Estimates, from a fitted model

For each compound: ML-estimated c-axis lattice constant [Å]; ML-estimated formation enthalpy [eV atom⁻¹]
SnMnAg2S4 [I-42m, no. 121], 11.76, -0.52
W0.88Mo0.12C [P-6m2, no. 187], 4.511, -0.23
Ca4AgIO4 [P4/n, no. 85], 6.97, -2.63
As2S2O3 [I-4c2, no. 120], 6.80, -0.86
Ir3NbNaO9 [P-6c2, no. 188], 6.15, -1.46
Fe3P0.57S0.43 [I-4, no. 82], 4.585, -0.29
NbSGaC [P63/mmc, no. 194], 14.61, -0.75